Estimates, from a fitted model

Columns: ML-estimated H_V [HV]; ML-estimated volume per atom [Å³/atom]; ML-estimated Debye temperature Θ_D [K]; ML-estimated thermal conductivity [W/(m K)]
Zr3GeN2: 519 14.36 485 14.7
Sb0.92Ta0.08Te3 [P-1, No. 2]: 75 33.2 152 0.95
Ga8ZrC7: 1000 12.70 512 7.1
Ca0.931Mg1.351Ge0.71Al0.008: 360 24.4 373 1.45
SnTeFeS: 170 23.1 203 1.52
Ga2MgGeS6 [R3, No. 146]: 450 21.8 300 1.77
Ti0.2W0.8C: 2900 10.38 648 42.3
Mn0.0097Fe0.9603Sb1.99As0.02O4: 260 15.61 262 2.34
Pt5Sn: 250 15.73 217 16.7
HgSn2Se3: 100 26.4 157 0.70
Zr2GeC: 470 16.06 471 25.8
Cs3AlSb2: 120 44.2 112 0.64
SmZnCuH3: 500 11.21 408 11.3
Er2.4Ca2.6Ge4: 420 23.8 292 6.8
Mo0.78W0.22C: 2200 10.31 746 88
Pb13Y: 55 30.1 109 12.6